Compound, Symmetry, System, Theory, Remark, Formation energy E_f of the defect with charge -1 for a Fermi level at the top of the valence band [eV]
cubic RhTiSb, F-43m, "Rh vacancy, in the growth limit that most favours this defect", ML-r2SCAN with HSE06 band edges, further charges may be stable, 2.55
CdGa2SiAs4, I-42m, "Cd on Ga's site, in the growth that favours it most", ML-r2SCAN with HSE06 band edges, further charges may be stable, 0.81
orthorhombic Ni3Nb2Se8, Pbam, "Cr replacing Nb, in the growth limit that most favours this defect", ML-r2SCAN with HSE06 band edges, further charges may be stable, 1.53
rhombohedral AlZnAsS, R3m, "As-on-S antisite, in the growth limit that most favours this defect", ML-r2SCAN+rVV10 with HSE06 band edges, further charges may be stable, 1.01
orthorhombic Bi2O3 (bismuth trioxide), Pnma, "Bi-on-O antisite, in the growth limit that most favours this defect", ML-r2SCAN+rVV10 with HSE06 band edges, further charges may be stable, 5.29
tetragonal SnO2 (tin(IV) oxide), P42/mnm, "Ni replacing Sn, in the growth limit that most favours this defect", ML-r2SCAN with HSE06 band edges, further charges may be stable, 4.25
orthorhombic GeTe2O5, Pbcn, "Ge vacancy, in the growth limit that most favours this defect", ML-r2SCAN with HSE06 band edges, further charges may be stable, 4.82
DyBi2O4I, P4/mmm, "F on O's site, in the growth that favours it most", ML-r2SCAN with HSE06 band edges, further charges may be stable, 3.75
cubic ScAlO3 (scandium orthoaluminate), Pm-3m, "Sc-on-Al antisite, in the growth limit that most favours this defect", ML-r2SCAN with HSE06 band edges, further charges may be stable, 6.78
tetragonal TbOBr, P4/nmm, "vanadium replacing Tb, in the growth limit that most favours this defect", ML-r2SCAN with HSE06 band edges, further charges may be stable, 4.82
orthorhombic SnZnBaS4, Fdd2, "H replacing S, in the growth limit that most favours this defect", ML-r2SCAN+rVV10 with HSE06 band edges, further charges may be stable, 3.91
orthorhombic SiP (silicon monophosphide), Cmc21, "C replacing P, in the growth limit that most favours this defect", ML-r2SCAN+rVV10 with HSE06 band edges, further charges may be stable, 2.77
monoclinic MgCu2GeTe2S2, C2, "Al replacing Ge, in the growth limit that most favours this defect", ML-r2SCAN with HSE06 band edges, further charges may be stable, 1.22
trigonal Cu2Mg2Sr3As4, P-3m1, "Pm replacing Sr, in the growth limit that most favours this defect", ML-r2SCAN with HSE06 band edges, further charges may be stable, 2.21
orthorhombic GeAsSe, Pnna, "F replacing Se, in the growth limit that most favours this defect", ML-r2SCAN+rVV10 with HSE06 band edges, further charges may be stable, 2.64
monoclinic Hg4Cd3MgTe8, P21, "N replacing Te, in the growth limit that most favours this defect", ML-r2SCAN+rVV10 with HSE06 band edges, further charges may be stable, 3.96
GaAs, F-43m, "Be on Ga's site, in the growth that favours it most", ML-r2SCAN with HSE06 band edges, further charges may be stable, 0.60
cubic hafnium vanadate, Pa-3, "N replacing O, in the growth limit that most favours this defect", ML-r2SCAN with HSE06 band edges, further charges may be stable, 5.87
monoclinic LuSeO3F, P21/m, "Cu replacing Lu, in the growth limit that most favours this defect", ML-r2SCAN with HSE06 band edges, further charges may be stable, 3.67
rhombohedral Bi2Te2S, R-3m, "Sb replacing Te, in the growth limit that most favours this defect", ML-r2SCAN+rVV10 with HSE06 band edges, further charges may be stable, 0.92
monoclinic Al2Cu2TeSe3, C2, "Ni replacing Cu, in the growth limit that most favours this defect", ML-r2SCAN with HSE06 band edges, further charges may be stable, 2.44
hexagonal SrO (strontium monoxide), P63/mmc, "Ge replacing O, in the growth limit that most favours this defect", ML-r2SCAN with HSE06 band edges, further charges may be stable, 7.35
monoclinic ZrS3 (zirconium trisulphide), P21/m, "vanadium replacing S, in the growth limit that most favours this defect", ML-r2SCAN+rVV10 with HSE06 band edges, further charges may be stable, 4.01
rhombohedral CaTiF6 (calcium fluorotitanate), R-3, "Ti vacancy, in the growth limit that most favours this defect", ML-r2SCAN with HSE06 band edges, further charges may be stable, 10.11